About these data: all values are estimated by a machine-learned model of the named method and are neither calculated nor measured. Some random noise has been added.

Surrogate DFT-r2SCAN | the manganese interstitial at the interface between Au and Si(111) (remark: an idealized interface) | segregation energy (energy change on moving the dopant from inside the semiconductor to its most stable interface site) | -1.2 eV
The value we adopt for the surrogate DFT-r2SCAN relaxed separation energy per unit area of the Bi(0001)/B-terminated HfB2(0001) interface with manganese at a dose of 4.5e14 cm^-2 (remark: not checked against measurements) is 1.2 J/m2.
Within the surrogate DFT-r2SCAN approximation, the separation energy per unit area (after relaxation, impurity kept on the side that minimizes the energy) for TiAl(101)/polar orthorhombic hafnia-structured HfO2(110) with 10.3 atoms/nm² of boron between film and substrate (remark: not checked against measurements) takes the value about 1.5 J/m2.
The value we adopt for the surrogate DFT-HSE06 Eb (energy released on pairing) for neutral defects of the complex formed by a substitutional Se impurity and a substitutional In impurity in silicon (Si) is 2.34 eV.
Estimated binding energy (positive if they attract) (between neutral defects) for the Bi-Mn pair (Bi_Ga–Mn_i) in CuAu-I ordered In0.5Ga0.5As (compositionally ordered alloy) (surrogate DFT-HSE06): 0.84 eV.
Question: For the chromium-sodium pair (Cr_{Hf}–Naᵢ) in ordered Hf₀.₅Zr₀.₅O₂ (Pc, ordered alloy phase), what is the binding energy (positive if they attract) (between neutral defects) in surrogate DFT-HSE06? Answer: 4.69 eV.
With surrogate DFT-HSE06, the complex binding energy for neutral pair from neutral constituents (energy cost of separating the pair) for bromine incorporated on the fluorine sublattice next to chromium incorporated on the calcium sublattice in cubic CaF2 is 0.7 eV.
At the surrogate DFT-r2SCAN level, the dopant segregation energy (best interface site relative to the semiconductor interior, negative if the interface is preferred) for a single manganese interstitial at an interface site in the VN (rock salt)/Si(110) stack (remark: an idealized interface) is -1.5 eV.
Estimated binding energy of the complex for neutral pair from neutral constituents (energy cost of separating the pair) for a platinum–hydrogen defect pair (Pt_{Mo}–H_{i}) in molybdenite (MoS2) (P63/mmc) (surrogate DFT-HSE06): 1.95 eV.
Using surrogate DFT-HSE06, we find that the total association energy (energy released when the vacancy and all dopants come together, all species neutral) for a vacant site bordered by one P and one B in substitutional positions in diamond cubic Si (Fd-3m) is 2.5 eV.
Applied to the interface between Sc(0001) and Si2N2O(110) containing 13.9 atoms of fluorine per square nanometre (remark: not checked against measurements), surrogate DFT-r2SCAN gives the relaxed interfacial work of separation as 1.1 J/m2.
Entry for VSi2 on Ge(001) with interstitial platinum at the interface (remark: an idealized interface): surrogate DFT-r2SCAN minimum segregation energy (interface minus semiconductor interior, at the most favourable site) = -3.0 eV.
Note that the surrogate DFT-r2SCAN segregation energy (negative when the best interface site is more stable than a site inside the semiconductor) for the chlorine interstitial located at the SiGe(001)/a-Y2O3 boundary (remark: an idealized interface; a learned potential made the glass) is about -5.5 eV.
Result for interstitial platinum at the interface of Si(001) with an overlayer of MoN (remark: an idealized interface), surrogate DFT-r2SCAN level, segregation energy (dopant energy at the best interface site minus that inside the semiconductor): -1.1 eV.
Applied to a complex of one vacancy and one In and two Zn on adjoining lattice sites in Si (elemental silicon), surrogate DFT-HSE06 gives the vacancy-dopant cluster binding energy (amount by which the neutral cluster lies below all its isolated neutral parts) as 5.24 eV.
According to surrogate r2SCAN+rVV10, the relaxed work of adhesion for the CoAl(110)/Co-terminated CoSi(111) interface after the addition of aluminum impurities at 9.8e14 cm⁻² (remark: this method has passed no lab check, and failed one on pairs that react) equals about 3.2 J/m2.
Going by surrogate DFT-r2SCAN, the segregation energy per atom (most stable interface position minus a position inside the semiconductor) for HfRh on Si(001) with the nickel interstitial at the interface (remark: an idealized interface) should be -1.1 eV.
Within the surrogate r2SCAN+rVV10 approximation, the relaxed film-substrate work of separation for Ru(0001) bonded to Nb2O5(111) with boron at an areal density of 2.0 nm^-2 in between (remark: this method failed a lab check: a work of adhesion's change between two substrates) takes the value 1.7 J/m2.
